* AlSiAs [P3m1, No. 156], As-on-Al antisite: ML-DD-RSH-CAM (remark: further charges may be stable) (+/0) CTL above the VBM 1.05 eV
* ML SnS$_2$ contacted by Pt (110): ML-r²SCAN+rVV10 with HSE06 band edges (remark: this method failed a lab check) E$_c$ − E$_F$ at the interface 0.34 eV
* Sc$_2$ZrWOs$_4$ [P4/mmm, No. 123]: ML-r2SCAN unscreened plasma frequency 4.05 eV
* MoAl$_5$ on a H-terminated diamond (100) substrate: ML-r²SCAN with HSE06 band edges (remark: this method failed a lab check) E$_c$ − E$_F$ at the interface 4.85 eV